- a-Si0.61Ta0.33Al0.06OxNy (N/(N+O) = 0.35): ML-r2SCAN meta-GGA (remark: a learned potential made the glass) predicted gap with tail states 2.45 eV